# Output of a DFT surrogate for real and hypothetical materials (not calculations)

Q: What does ML-r2SCAN+rVV10 give for amorphous Hf66Mg34 oxide (remark: a learned potential made the glass)?
A: The formation energy is -3.53 eV per atom.